# Properties predicted by machine learning (not first-principles results)

The (0001) surface plane of NdRbO$_2$ (R$\bar{3}$m) was studied in ML-r2SCAN+rVV10 (remark: 4f levels left out), where its ionization potential equals 1.84 eV.

Within ML-r²SCAN, the (010) surface of Sr3Zr2O7 (Fmm2) is found to have an ionization potential of 4.42 eV.

Within ML-r²SCAN, the (111) surface of Sc2CrTeO8 (Cmmm) is found to have an ionization potential of 6.06 eV.

Within ML-r²SCAN, the (11$\bar{1}$) surface plane of AgCu$_7$Hf$_4$Ca$_8$S$_{20}$ (P2) is found to have an ionization potential of 4.72 eV.

Within ML-r²SCAN, the (110) surface of ZnGaAlO4 (Cmcm) is found to have an ionization potential of 6.74 eV.

The (111) surface plane of CuBiS$_2$ (C2/m) was studied in ML-r2SCAN+rVV10, where its ionization potential equals 4.58 eV.

The (21$\bar{3}$1) surface plane of TaPa$_2$InN$_6$ (P6/mmm) was studied in ML-r²SCAN, where its ionization potential equals 5.02 eV.

The (110) surface plane of SnGeSe$_2$ (Pmc2$_1$) was studied in ML-r2SCAN+rVV10, where its ionization potential equals 5.00 eV.

Within ML-r2SCAN+rVV10, the (103) surface plane of CaSrS$_2$ (P4/nmm) is found to have an ionization potential of 4.76 eV.

Within ML-r²SCAN, the (110) surface of CeTh3O8 (C2/m) is found to have an ionization potential of 5.62 eV.

Within ML-r²SCAN, the (001) surface plane of SnGaNaO$_4$ (P4$_1$22) is found to have an ionization potential of 5.95 eV.

Within ML-r2SCAN+rVV10, the (102) surface plane of AlZn$_2$LiTe$_4$ (I$\bar{4}$2m) is found to have an ionization potential of 5.55 eV.

Within ML-r²SCAN, the (100) surface of Hf3Th2Cu3Pd3Se13 (Pnma) is found to have an ionization potential of 5.07 eV.

The (110) surface of CsInCl2 (P213) was studied in ML-r²SCAN, where its ionization potential equals 4.81 eV.

Within ML-r2SCAN+rVV10, the (11$\bar{2}$3) surface plane of Na$_4$SI$_2$ (R$\bar{3}$) is found to have an ionization potential of 4.84 eV.

The (100) surface plane of BiAg$_{47}$S$_{24}$ (Amm2) was studied in ML-r²SCAN, where its ionization potential equals 5.38 eV.

The (011) surface plane of BeLiN (Pnma) was studied in ML-r²SCAN, where its ionization potential equals 3.48 eV.

Within ML-r²SCAN, the (10$\bar{2}$) surface plane of Ga$_2$Mg$_3$Se$_6$ (C2) is found to have an ionization potential of 6.14 eV.

The (111) surface plane of Ta$_3$IrBa$_3$Rb$_2$O$_{13}$ (Cmcm) was studied in ML-r2SCAN+rVV10, where its ionization potential equals 2.99 eV.

The (3$\bar{2}$$\bar{1}$2) surface plane of La$_7$SbO$_{12}$ (R$\bar{3}$) was studied in ML-r2SCAN+rVV10, where its ionization potential equals 3.61 eV.

Within ML-r²SCAN, the (10$\bar{1}$7) surface plane of TlPS$_2$ (R$\bar{3}$m) is found to have an ionization potential of 5.12 eV.

Within ML-r²SCAN, the (331) surface of CuInCr4S8 (F-43m) is found to have an ionization potential of 5.27 eV.

The (21$\bar{3}$1) surface plane of phenakite-type lithium selenate was studied in ML-r²SCAN, where its ionization potential equals 7.21 eV.

Within ML-r²SCAN, the (010) surface plane of GaOF (Pmn2$_1$) is found to have an ionization potential of 8.19 eV.